Approximate values: calculated results with some random noise added.

In approximate r²SCAN, the free energy of segregation to grain boundaries associated with Co with Si in solid solution (700 K) is -0.21 eV.
In the case of 1L-HfSeS/1L-MoTe2, the electron barrier from the lower sheet into the upper from approximate r2SCAN+rVV10 with HSE06 band edges is -0.85 eV.
For the segregation energy at the deepest site of Rh dissolved in Co (hcp) at 600 K, approximate r²SCAN yields about -0.36 eV.
The entry for Au(001) in contact with Sc2O3(110) (bixbyite structure) records the approximate r2SCAN+rVV10 with HSE06 band edges electron barrier as 3.08 eV.
Going by approximate r²SCAN, the vacancy formation energy for diffusion of the Au_Ta-Va_Ta complex in elemental tantalum (Im-3m, bcc) should be 2.88 eV.
With approximate r2SCAN+rVV10 with HSE06 band edges, the hole barrier from the lower sheet into the upper for 1L-LaOBr/1L-MoxW1−xTe2 (x = 0.75) (remark: this method failed a lab check: barrier for holes) is about 3.25 eV.
The migration barrier (in all three dimensions) for diffusion of the Cu_Pt-Va_Pt complex in platinum, according to approximate r²SCAN, is about 1.0 eV.
In this work, the transition level above valence band (+1/0) for boron incorporated on the gallium sublattice neighboring boron incorporated on the gallium sublattice (B_Ga–B_Ga) in gallium mononitride at the approximate HSE06 level is 0.6 eV.
For Ge in hcp Co at 550 K, we find the approximate r²SCAN segregation energy at the deepest site to be about 0.02 eV.
The approximate r²SCAN functional places the segregation energy at the deepest site for N in Ni at 650 K at -0.93 eV.
Q: What is the approximate HSE06 binding energy (positive if they attract) (Al_Ti(0) + v_O(+2) → Al_Ti–v_O(+2)) for aluminum incorporated on the titanium sublattice neighboring a vacant oxygen site (Al_Ti–Va_O) in rutile (titanium(IV) oxide) (remark: sensitive to the host's soft mode)? A: 0.10 eV.
If you need the electron barrier for a Zr2Rh/6H-SiC(000-1) Schottky junction (remark: this method failed its lab check), approximate r2SCAN with HSE06 band edges gives 1.7 eV.
